Approximate values from a learned model for real and hypothetical materials

Crystal & Symmetry & Case & Functional & Remark & Result \\
\hline
MgCeN$_2$ & R-3m, #166 & - & ML-r2SCAN & - & mean electron mass 11.8 m_e \\
ZnLiKGeP$_4$ & P2$_1$/c, #14 & temperature: 300 & ML-r2SCAN & - & mean lattice thermal conductivity with one isotope of each element at 300 K by the Boltzmann equation in r2SCAN 2.29 W/(m K) \\
NaSc3Sb2O8 & P-3m1 & - & ML-r2SCAN+rVV10 & - & predicted band gap 2.78 eV \\
(001) AlIn$_2$La surface & P4/mmm, #123 & - & ML-r2SCAN & - & surface energy 0.86 J/m2 \\
tetragonal MoSi$_2$ (001) deposited on cubic BaS (100) & - & - & ML-r2SCAN+rVV10 with HSE06 band edges & this method failed a lab check & electron barrier 0.90 eV \\
(331) SnZnCaSr surface & F-43m, #216 & - & ML-r2SCAN & - & surface energy 0.64 J/m2 \\
SnCr$_2$SrO$_6$ & R3, #146 & at 300 K & ML-r2SCAN+U+rVV10 & - & isotopically pure lattice thermal conductivity 11.1 W/(m K) \\
film of CuPd (110) on WB (110) & - & - & ML-r2SCAN+rVV10 & this method failed a lab check & work of separation 3.66 J/m² \\
glassy La$_{0.83}$Y$_{0.17}$O$_{1.5}$ & - & - & ML-r2SCAN & a learned potential made the glass & static dielectric constant 25.1 \\
BaSr3O4 & Cmmm & - & ML-r2SCAN & - & bulk modulus 88 GPa \\
GaP$_{1-x}$Sb$_x$ (x = 0.8125)/In$_{0.1875}$Al$_{0.8125}$As$_{0.75}$Sb$_{0.25}$ heterojunction grown on InAs(001) & - & - & ML-HSE06+SOC & this method failed a lab check & electron barrier from the first layer into the second 0.25 eV \\
Cd$_2$K$_2$O$_3$ & P2$_1$/c, #14 & - & ML-r2SCAN & - & mean electron mass 0.274 m_e \\